Estimated by a model fitted to DFT

Formula	Symmetry	Case	Theory	Remark	Transition level above valence band (0/-1) [eV]
β-Ga₂O₃	C2/m	Fe_{Ga}–Sc_{Ga} complex	estimated HSE	shallow levels aren't counted	3.74